Formula  Symmetry  Method  ε2^inter(2 eV)
CaPt6Au2  P42/mnm  ML-r²SCAN  19.9